Fd-3m LaPt2(110) on P42/mnm ZnF2(100), fit 3 by ML-r2SCAN+rVV10 with HSE06 band edges (remark: this method failed a lab check) -> E_F − E_v at the interface 5.37 eV
hexagonal hafnium diboride (10-11)/monoclinic Cu2SiSe3(010) interface by ML-r2SCAN+rVV10 with HSE06 band edges (remark: this method failed a lab check) -> E_F − E_v at the interface 0.82 eV
hexagonal scandium diboride (10-11)/rhombohedral antimony telluride (0001) interface by ML-r2SCAN+rVV10 with HSE06 band edges (remark: this method failed a lab check) -> E_F − E_v at the interface 0.35 eV
W5Si3-type pentavanadium trisilicide (100)/α-GaF3(01-12) interface by ML-r2SCAN+rVV10 with HSE06 band edges (remark: this method failed a lab check) -> E_F − E_v at the interface 6.66 eV
hexagonal strontium(10-10)/pyrochlore gadolinium stannate (110) interface by ML-r2SCAN+rVV10 with HSE06 band edges (remark: this method failed a lab check; 4f levels left out) -> E_F − E_v at the interface 3.89 eV
tetragonal tantalum dioxide (110)/tetragonal Ba4Sb2O(001) interface by ML-r2SCAN+rVV10 with HSE06 band edges (remark: this method failed a lab check) -> E_F − E_v at the interface 0.41 eV
cubic ZrRh3(110)/rhombohedral CuRhO2(10-14) interface by ML-r2SCAN+rVV10 with HSE06 band edges (remark: this method failed a lab check) -> E_F − E_v at the interface 1.13 eV
I-4 Ti3Ge(100) on P-43m Cu3TaS4(100), fit 2 by ML-r2SCAN+rVV10 with HSE06 band edges (remark: this method failed a lab check) -> E_F − E_v at the interface 1.79 eV
tetragonal yttrium disilicide (101)/chalcopyrite silver indium telluride (110) interface by ML-r2SCAN+rVV10 with HSE06 band edges (remark: this method failed a lab check) -> E_F − E_v at the interface 0.65 eV
C49 zirconium disilicide (010)/cubic sodium selenide (111) interface by ML-r2SCAN+rVV10 with HSE06 band edges (remark: this method failed a lab check) -> E_F − E_v at the interface 2.75 eV
cubic PtAl(100)/orthorhombic tin monosulfide (100) interface by ML-r2SCAN+rVV10 with HSE06 band edges (remark: this method failed a lab check) -> E_F − E_v at the interface 0.65 eV
hexagonal lanthanum(0001)/stannite-type Cu2CdSnTe4(001) interface by ML-r2SCAN+rVV10 with HSE06 band edges (remark: this method failed a lab check) -> E_F − E_v at the interface 0.29 eV
cubic iron(110)/rhombohedral boron subarsenide (01-12) interface by ML-r2SCAN+rVV10 with HSE06 band edges (remark: this method failed a lab check) -> E_F − E_v at the interface 2.10 eV
body-centered cubic tantalum(110)/cubic beryllium sulfide (110) interface by ML-r2SCAN+rVV10 with HSE06 band edges (remark: this method failed a lab check) -> E_F − E_v at the interface 2.97 eV
C2/c Pd5B2(11-1) on Pmc21 AlInN2(010) [wurtzite (10-10)] by ML-r2SCAN+rVV10 with HSE06 band edges (remark: this method failed a lab check) -> E_F − E_v at the interface 1.68 eV
face-centered cubic lead(111)/orthorhombic dicalcium silicate (100) interface by ML-r2SCAN+rVV10 with HSE06 band edges (remark: this method failed a lab check) -> E_F − E_v at the interface 3.50 eV
hexagonal titanium(10-11)/tetragonal bismuth oxytelluride (103) interface by ML-r2SCAN+rVV10 with HSE06 band edges (remark: this method failed a lab check) -> E_F − E_v at the interface 0.73 eV
full-Heusler Co2MnGe(110)/rhombohedral Bi4Te3(10-11) interface, fit 2 by ML-r2SCAN+rVV10 with HSE06 band edges (remark: this method failed a lab check) -> E_F − E_v at the interface 0.19 eV
orthorhombic scandium digermanide (010)/orthorhombic strontium hafnate (001) interface by ML-r2SCAN+rVV10 with HSE06 band edges (remark: this method failed a lab check) -> E_F − E_v at the interface 4.57 eV
cubic LaRu2(111)/cubic zirconia(111) interface by ML-r2SCAN+rVV10 with HSE06 band edges (remark: this method failed a lab check) -> E_F − E_v at the interface 4.19 eV
Pm-3m ScPt3(100) on P4/nmm LaSF(001) by ML-r2SCAN+rVV10 with HSE06 band edges (remark: this method failed a lab check) -> E_F − E_v at the interface 2.34 eV
Fm-3m Ag(100) on F-43m ZnTe(110) by ML-r2SCAN+rVV10 with HSE06 band edges (remark: this method failed a lab check) -> E_F − E_v at the interface 0.84 eV
tetragonal Ta4N5(001)/tetragonal silver indium sulfide (103) interface by ML-r2SCAN+rVV10 with HSE06 band edges (remark: this method failed a lab check) -> E_F − E_v at the interface 1.16 eV
P42/mnm RuO2(101) on Fd-3m C(111) by ML-r2SCAN+rVV10 with HSE06 band edges (remark: this method failed a lab check) -> E_F − E_v at the interface 1.24 eV